Estimated by a model fitted to DFT

estimated r2SCAN+rVV10 gives P4/mmm TiAl(101) on Pm-3m TmAu(111) a work of separation of 2.69 J/m².